Learned estimates of DFT results

a (001)-oriented tetragonal Ag3RuSc2 surface (P4/mmm, #123) was studied in ML-DFT-r2SCAN, where its work function equals 3.88 eV.